# A fitted model's guesses for known or invented materials

| crystal | method | remark | E-modulus [GPa] |
|---|---|---|---|
| a-Si-La-Al-O-N (cation ratio Si:La:Al = 40:37:23, N/(N+O) = 0.32) | ML-r²SCAN+rVV10 | a learned potential made the glass | 103 |
| a-La–As–Se (22 at.% La, 24 at.% As and 54 at.% Se) | ML-r²SCAN+rVV10 | a learned potential made the glass | 30.7 |
| amorphous Fe45P21W25Co9 | ML-DFT (r2SCAN) | a learned potential made the glass; the modulus is about 15% above a fully relaxed glass's | 171 |
| a-TaAlNbOx (Ta:Al:Nb = 68:28:4) | ML-r²SCAN+rVV10 | a learned potential made the glass | 95 |
| a-SiC (atomic ratio Si:C = 89:11, density 2.414 g/cm³) | ML-r²SCAN+rVV10 | a learned potential made the glass | 131 |
| a-Al–P–N (7 at.% Al, 18 at.% P and 75 at.% N) | ML-DFT (r2SCAN) | a learned potential made the glass; the modulus is about 15% above a fully relaxed glass's | 88 |
| amorphous Ta47C31N22 at 2.530 g/cm³ | ML-r²SCAN+rVV10 | a learned potential made the glass | 268 |
| amorphous boron silicon oxide (Si/(B+Si) = 0.1) | ML-r²SCAN+rVV10 | a learned potential made the glass | 32.3 |
| amorphous silicon boron aluminum oxide (B/(Si+B+Al) = 0.19, Al/(Si+B+Al) = 0.03) | ML-r²SCAN+rVV10 | a learned potential made the glass | 56 |
| amorphous Si75Cu25 oxynitride with 22% N | ML-r²SCAN+rVV10 | a learned potential made the glass | 92 |
| amorphous Ta52Ti37Hf11 oxide | ML-r²SCAN+rVV10 | a learned potential made the glass | 104 |
| a-Ge–Sb–Te (18 at.% Ge, 32 at.% Sb and 50 at.% Te) | ML-r²SCAN+rVV10 | a learned potential made the glass | 23.8 |